A fitted model's guesses for possibly hypothetical materials

| formula | space group | functional | electronic part of the polarisability (αel) [Å³ per formula unit] |
|---|---|---|---|
| MoNO5 | P1 | ML-hybrid DFT (HSE06) | 10.2 |
| CaZn4F10 | #87 | ML-hybrid DFT (HSE06) | 12.5 |
| C16H12N2 | #14 | ML-hybrid DFT (HSE06) | 16.2 |
| Bi2Te3O9 | #14 | ML-hybrid DFT (HSE06) | 30.1 |